These calculated values have been blurred a little, so none is exact.

The approximate r2SCAN+rVV10 with HSE06 band edges functional places the barrier height for electrons going from the bottom layer to the top layer for GeH on SnS at -0.6 eV.
Entry for a (11-22) GB in Ru with S inserted in interstice 1: approximate LDA (VASP, on a learned potential's structure) segregation energy normalised per defect = about -0.93 eV.
For Be diffusing interstitially in 3C-carborundum (+2 charge state), approximate r2SCAN gives the three-dimensional migration energy as 2.6 eV.
Using approximate HSE06, we find that the association energy (positive means attraction) for Fermi level at the conduction band minimum for a defect pair of a vacancy on the N sublattice and O replacing N in wurtzite aluminium nitride is 1.24 eV.
Checked the approximate HSE06 + spin-orbit coupling barrier height for electrons going from the first layer to the second layer for a GaSb/InSb0.4375As0.5625 heterostructure, pseudomorphic on GaSb(001) (remark: a layer has next to no gap) and got -0.60 eV.
For the barrier height for electrons going from the substrate to the film of In2Ge2O7(110) on AlSb(110), approximate r2SCAN+rVV10 with HSE06 band edges yields -1.1 eV.
Approximate r2SCAN | a substitutional Sn impurity (Ge or Si site) at the Ge-on-Si(110) interface (impurity sheet density 1.59×10¹⁴ cm⁻²) | interfacial segregation energy (Si bulk reference) | 0.08 eV
Our approximate r2SCAN estimate of the E(3−/4−) - E_VBM for a vacancy of Ca next to a vacancy of Ca in CaF2 (Fm-3m) (remark: v_Ca–v_Ca(-3) may not be converged; v_Ca–v_Ca(-4) may not be converged) is 3.12 eV.
Turning to a defect pair of O in an interstitial position and Mg replacing Si in beta-trisilicon tetranitride (remark: Mg_Si–O_i(0) can rearrange into a lower defect; Mg_Si–O_i can rearrange into a lower defect), the approximate PBE0 association energy (positive means attraction) for Mg_{Si}^{0} + O_{i}^{0} -> (Mg_{Si}-O_{i})^{0} amounts to about 1.7 eV.
